Estimated by a model fitted to DFT

ML-estimated HSE06 gives interstitial Pd [+3] in monoclinic ZrO2 a kinetic barrier to long-range diffusion of 3.1 eV.
ML-predicted r2SCAN predicts that B migration by the vacancy mechanism in NiSi [Pnma] (orthorhombic, on Ni's site, paired with a vacancy of Ni) has a kinetic barrier to long-range diffusion of 2 eV.